Estimates, from a fitted model

Table. ML-estimated band gap [eV].
AgAl(GeS3)2 = 2.9
Ca2FeNbO6 = 2.0
SrMoB2O7 = 3.6
BaY6Nb2WO18 = 3.6
Tm(AgTe)3 = 0.56
SrMn6CdP6O23 = 4.0
Hg0.56S0.55Ga0.45P0.44 = 1.5
K2Cu2RuSe5 = 0.75
Cs3CdI5 (I4/mcm) = 4.0
Cs3Bi1.05Sb0.95Br9 = 2.4
InTe0.7Se0.3 = 0.49
Rb2PbBr5Cl = 2.2
Na0.35Li0.15SiBa1.75S4 = 3.7
Fe2Ir0.12O12W2.88 = 2.4
NaSnAlS4 = 2.9
HgCdSnS4 = 2.1